the ordered BeSe₀.₅S₁.₅(100) surface [#205] was studied in ML-r²SCAN, where its ionization potential (IP) equals 5.82 eV.
the La₈Cr₁₈O₁₃(001) surface [#17] was studied in ML-r²SCAN, where its WF equals 2.55 eV.